Ba3La6Si4Mo6C2 (Fd-3m) | ML-DFT (r2SCAN) (remark: without LO-TO splitting) | maximum zone-center phonon frequency (no LO-TO splitting) 582 cm⁻¹
ScRh (Pm-3m) | ML-DFT (r2SCAN) (remark: without LO-TO splitting) | maximum zone-center phonon frequency (no LO-TO splitting) 208 cm⁻¹
Al2Mg4Te7 (No. 5) | ML-DFT (r2SCAN) (remark: without LO-TO splitting) | maximum zone-center phonon frequency (no LO-TO splitting) 336 cm⁻¹
AgGeBO3 (No. 173) | ML-hybrid DFT (HSE06) (remark: without LO-TO splitting) | maximum zone-center phonon frequency (no LO-TO splitting) 1368 cm⁻¹
MgSrAsF (No. 129) | ML-DFT (r2SCAN) (remark: without LO-TO splitting) | maximum zone-center phonon frequency (no LO-TO splitting) 339 cm⁻¹
Ba3CaLu2Bi2O12 (P-4m2) | ML-DFT (r2SCAN) (remark: without LO-TO splitting) | maximum zone-center phonon frequency (no LO-TO splitting) 704 cm⁻¹
Zn2Rh3Ti (No. 146) | ML-DFT (r2SCAN) (remark: without LO-TO splitting) | maximum zone-center phonon frequency (no LO-TO splitting) 270 cm⁻¹
Bi7Ba10Sb3O30 (No. 2) | ML-r2SCAN+U (remark: without LO-TO splitting) | maximum zone-center phonon frequency (no LO-TO splitting) 680 cm⁻¹
AlTlFeF6 (No. 5) | ML-r2SCAN+U (remark: without LO-TO splitting) | maximum zone-center phonon frequency (no LO-TO splitting) 593 cm⁻¹
LiAlSi3Sn2O10 (P-1) | ML-DFT (r2SCAN) (remark: without LO-TO splitting) | maximum zone-center phonon frequency (no LO-TO splitting) 1126 cm⁻¹
ZrSc2BaO6 (No. 12) | ML-DFT (r2SCAN) (remark: without LO-TO splitting) | maximum zone-center phonon frequency (no LO-TO splitting) 688 cm⁻¹
Al3LuYLa3O12 (No. 216) | ML-DFT (r2SCAN) (remark: without LO-TO splitting) | maximum zone-center phonon frequency (no LO-TO splitting) 761 cm⁻¹
CaF2 (No. 136) | ML-r2SCAN+U (remark: without LO-TO splitting) | maximum zone-center phonon frequency (no LO-TO splitting) 445 cm⁻¹
SnK3O3 (No. 12) | ML-r2SCAN+rVV10 (remark: without LO-TO splitting) | maximum zone-center phonon frequency (no LO-TO splitting) 636 cm⁻¹
TaPaBaO6 (No. 149) | ML-DFT (r2SCAN) (remark: without LO-TO splitting) | maximum zone-center phonon frequency (no LO-TO splitting) 718 cm⁻¹
CuBaO2 (No. 12) | ML-r2SCAN+U (remark: without LO-TO splitting) | maximum zone-center phonon frequency (no LO-TO splitting) 572 cm⁻¹
V12Si5O24 (No. 5) | ML-hybrid DFT (HSE06) (remark: without LO-TO splitting) | maximum zone-center phonon frequency (no LO-TO splitting) 936 cm⁻¹
CoAu2(NH3)2(CN)4 (No. 15) | ML-r2SCAN+rVV10 (remark: without LO-TO splitting) | maximum zone-center phonon frequency (no LO-TO splitting) 3510 cm⁻¹
TlBSe3 (No. 9) | ML-DFT (r2SCAN) (remark: without LO-TO splitting) | maximum zone-center phonon frequency (no LO-TO splitting) 647 cm⁻¹
Ba2Ni(BO3)2 (C2/m) | ML-r2SCAN+U (remark: without LO-TO splitting) | maximum zone-center phonon frequency (no LO-TO splitting) 1251 cm⁻¹
RbBiF4 (Pm-3n) | ML-DFT (r2SCAN) (remark: without LO-TO splitting) | maximum zone-center phonon frequency (no LO-TO splitting) 405 cm⁻¹
Al4CuO8H3 (No. 166) | ML-DFT (r2SCAN) (remark: without LO-TO splitting) | maximum zone-center phonon frequency (no LO-TO splitting) 1946 cm⁻¹
La3ONS2 (No. 12) | ML-DFT (r2SCAN) (remark: without LO-TO splitting) | maximum zone-center phonon frequency (no LO-TO splitting) 535 cm⁻¹
Y3ScMo3As9WN3 (I41/acd) | ML-DFT (r2SCAN) (remark: without LO-TO splitting) | maximum zone-center phonon frequency (no LO-TO splitting) 794 cm⁻¹